Surrogate-model predictions

## Ta (110) [Im-3m]/TlI (001) [Cmcm] interface
surrogate r2SCAN+rVV10 results
remark: this method failed a lab check: work of separation
separation work: 1.27 J/m²

## Cu3Au (111) on a delafossite-structured PdCoO2 (01−11) substrate
surrogate r2SCAN+rVV10 results
remark: this method has passed no lab check, and failed one on pairs that react
ideal work of separation (W_sep): 2.03 J/m²

## CuPd(110) on Bi2O3(−101) (bismite structure)
surrogate r2SCAN+rVV10 results
remark: this method failed a lab check: a work of adhesion's change between two substrates
ideal work of separation (W_sep): 1.08 J/m²

## CaPtO3 (001) [Cmcm]/Ga3PO7 (11-20) [R3m] interface
surrogate r2SCAN+rVV10 results
separation work: 2.03 J/m²